Machine-learning estimates, not calculations

[ML-predicted r2SCAN+rVV10] orthorhombic hafnium disilicide (010)/tetragonal Zr3GeO8 (001) (remark: this method failed a lab check: work of separation): work of separation per unit area = 3.3 J m-2
[ML-predicted r2SCAN+rVV10] B2 HoRh (100)/α-GaGeTe (0001) (remark: this method failed a lab check: work of separation): work of separation per unit area = 1.56 J m-2
[ML-predicted r2SCAN+rVV10] rhombohedral indium fluoride (10-14)/rhombohedral calcium carbonate (10-14): work of separation per unit area = 1.68 J m-2
[ML-predicted r2SCAN+rVV10] tetragonal titanium diantimonide (112)/orthorhombic aluminum tetraoxycarbide (010) (remark: this method failed a lab check: work of separation): work of separation per unit area = 1.11 J m-2
[ML-predicted r2SCAN+rVV10] tetragonal iron platinum (001)/zircon-type hafnium silicate (101) (remark: this method failed a lab check: work of separation): work of separation per unit area = 1.68 J m-2
[ML-predicted r2SCAN+rVV10] orthorhombic nickel monosilicide (001)/B2 YAg (100): work of separation per unit area = 3.82 J m-2
[ML-predicted r2SCAN+rVV10] Fm-3m Ag(110) on Cmcm AgCuS(110) (remark: this method failed a lab check: work of separation): work of separation per unit area = 1.31 J m-2
[ML-predicted r2SCAN+rVV10] hcp osmium (0001)/hexagonal titanium (0001): work of separation per unit area = 6.22 J m-2
[ML-predicted r2SCAN+rVV10] cubic Ni3Ge (111)/orthorhombic trinickel boride (010): work of separation per unit area = 4.54 J m-2
[ML-predicted r2SCAN+rVV10] P63/mmc GaSe(0001) on Fm-3m Rb2TeCl6(110): work of separation per unit area = 0.16 J m-2
[ML-predicted r2SCAN+rVV10] cubic SrPd2 (111)/hexagonal Ti2GaC (0001): work of separation per unit area = 2.73 J m-2
[ML-predicted r2SCAN+rVV10] Ti(0001) on NiGe(111) (MnP structure) (remark: this method has passed no lab check, and failed one on pairs that react): interface separation energy = 4.2 J m-2
[ML-predicted r2SCAN+rVV10] anti-bixbyite magnesium phosphide (110)/cubic strontium fluoride (110): work of separation per unit area = 1.14 J m-2
[ML-predicted r2SCAN+rVV10] α2-Ti3Al (0001)/fcc rhodium (111): work of separation per unit area = 5.89 J m-2
[ML-predicted r2SCAN+rVV10] tetragonal MnIr (112)/tetragonal niobium phosphide (103): work of separation per unit area = 3.4 J m-2
[ML-predicted r2SCAN+rVV10] P4/mmm FePt(001) on I4/mmm NbGa3(112): work of separation per unit area = 4.01 J m-2
[ML-predicted r2SCAN+rVV10] I41md NbAs(001) on Pm-3m NbO(100): work of separation per unit area = 4.03 J m-2
[ML-predicted r2SCAN+rVV10] tetragonal tantalum dioxide (101)/trigonal tin disulfide (0001) (remark: this method failed a lab check: work of separation): work of separation per unit area = 1.92 J m-2
[ML-predicted r2SCAN+rVV10] cubic NiMnSb (100)/cubic cesium lead bromide (100) (remark: this method failed a lab check: work of separation): work of separation per unit area = 1.11 J m-2
[ML-predicted r2SCAN+rVV10] tetragonal Cu2CdSiTe4 (001)/cubic gallium antimonide (100): work of separation per unit area = 1.21 J m-2
[ML-predicted r2SCAN+rVV10] hexagonal beryllium (0001)/rhombohedral indium monoselenide (0001) (remark: this method failed a lab check: work of separation): work of separation per unit area = 0.23 J m-2
[ML-predicted r2SCAN+rVV10] orthorhombic Pd3B (110)/orthorhombic titanium monosilicide (210): work of separation per unit area = 3.42 J m-2
[ML-predicted r2SCAN+rVV10] P63/mmc Ta2AlC(0001) on C2/m As2Te3(201) (remark: this method failed a lab check: work of separation): work of separation per unit area = 3.15 J m-2
[ML-predicted r2SCAN+rVV10] antifluorite diiridium phosphide (100)/rock-salt indium monotelluride (100): work of separation per unit area = 2.47 J m-2